Estimates for ideal, clean interfaces

[ML-predicted r2SCAN+rVV10] film of cubic TbHg(111) on cubic MgPd(110): work of separation = 2.1 J/m^2
[ML-predicted r2SCAN+rVV10] P2/c GdTaO4(001) on R-3c LaAlO3(01-12): work of separation = 2 J/m^2
[ML-predicted r2SCAN+rVV10] film of rhombohedral MoB2(10-11) on hexagonal Tc(10-10): work of separation = 5.1 J/m^2
[ML-predicted r2SCAN+rVV10] film of cubic LaNi2(100) on tetragonal TiAl3(001): work of separation = 3.6 J/m^2
[ML-predicted r2SCAN+rVV10] film of cubic YB12(100) on cubic Sr3SnO(110): work of separation = 1.3 J/m^2
[ML-predicted r2SCAN+rVV10] film of β-Mo2N(100) on tetragonal CoSn2(110): work of separation = 2.4 J/m^2
[ML-predicted r2SCAN+rVV10] P6/mmm MgB2(0001) on Fd-3m YIr2(111): work of separation = 5.2 J/m^2
[ML-predicted r2SCAN+rVV10] film of L12 CuAu3(100) on cubic ZnSe(100) (remark: this method failed a lab check: work of separation): work of separation = 1.4 J/m^2
[ML-predicted r2SCAN+rVV10] film of cubic LaSn3(110) on orthorhombic InOF(011) (remark: this method failed a lab check: work of separation): work of separation = 1.6 J/m^2
[ML-predicted r2SCAN+rVV10] film of hexagonal MnBi(10-10) on cubic Ca(100): work of separation = 1.7 J/m^2
[ML-predicted r2SCAN+rVV10] film of B2 TbMg(110) on cubic ScSb(100): work of separation = 1.5 J/m^2